Calculated results with some random noise added

ZrHfO4 (Pc), Sc–W complex (ScHf–WHf), alloy with ordered site occupancy; approximate HSE06; binding energy Eb (Sc_{Hf}^{-} + W_{Hf}^{+} -> (Sc_{Hf}–W_{Hf})^{0}, positive = bound) -0.03 eV
theta-Al2O3, F–N complex (FO–NO); approximate HSE06; binding energy Eb (F_{O}^{-} + N_{O}^{-} -> (F_{O}–N_{O})^{2-}, positive = bound) 0.14 eV
monoclinic HfO2, Al–Li complex (Al_{Hf}–Li_{i}); approximate HSE06 (remark: some electrons of Al_Hf–Li_i(-1) may be the host's own); binding energy Eb (Al_{Hf}^{-} + Li_{i}^{0} -> (Al_{Hf}–Li_{i})^{-}, positive = bound) 1.15 eV
GaN, Mg–Mg complex (MgGa–MgGa); approximate HSE06; binding energy Eb (EF = Ev + Eg/2, positive = bound) -0.16 eV
α-quartz SiO2 (P3221), Zr–vacancy complex (ZrSi–VSi); approximate HSE06 (remark: a lower state of Zr_Si–v_Si(+1) may be missing; Zr_Si–v_Si can rearrange into a lower defect); binding energy Eb (p-type limit, EF = Ev, positive = bound) 3.87 eV
C (Fd-3m), O on C's site next to S on C's site; approximate HSE06; binding energy Eb (O_{C}^{0} + S_{C}^{+} -> (O_{C}–S_{C})^{+}, positive = bound) 4.48 eV
CuAu-I ordered InGaAs2 (P-4m2), Si on Ga's site next to Te on As's site, an ordered alloy; approximate HSE06; binding energy Eb (neutral pair from neutral constituents, positive = bound) -0.53 eV
Si, Au–vacancy pair (AuSi–VSi); approximate HSE06; binding energy Eb (p-type limit, EF = Ev, positive = bound) 2.96 eV
wurtzite ZnO (P63mc), Si on Zn's site next to a vacancy of Zn; approximate HSE06; binding energy Eb (Si_{Zn}^{2+} + Va_{Zn}^{-} -> (Si_{Zn}–Va_{Zn})^{+}, positive = bound) 1.46 eV
MgO (Fm-3m), Ti on Mg's site next to a vacancy of Mg; approximate HSE06; binding energy Eb (p-type limit, EF = Ev, positive = bound) 0.07 eV
baddeleyite (ZrO2), Hf–Si complex (HfZr–SiZr); approximate HSE06 (remark: some electrons of Hf_Zr–Si_Zr(-2) may be the host's own; some electrons of Si_Zr(-2) may be the host's own); binding energy Eb (Hf_{Zr}^{0} + Si_{Zr}^{2-} -> (Hf_{Zr}–Si_{Zr})^{2-}, positive = bound) -0.04 eV
β-Si3N4, nitrogen–silicon divacancy (VN–VSi); approximate HSE06 (remark: v_Si can rearrange into a lower defect); binding energy Eb (Va_{N}^{-} + Va_{Si}^{2-} -> (Va_{N}–Va_{Si})^{3-}, positive = bound) 5.56 eV
4H-SiC, P–O complex (P_{Si}–O_{i}); approximate HSE06; binding energy Eb (n-type limit, EF = Ec, positive = bound) 0.64 eV